Machine-learning estimates, not calculations

R-3c LaCuO3(01-12) on Pa-3 RuS2(100) by ML-predicted r2SCAN+rVV10 (remark: this method failed a lab check: work of separation) → separation work 2.3 J/m²
fcc Pt(111) grown on cubic Cs2PtCl6(111) by ML-predicted r2SCAN+rVV10 (remark: this method failed a lab check: work of separation) → separation work 0.63 J/m²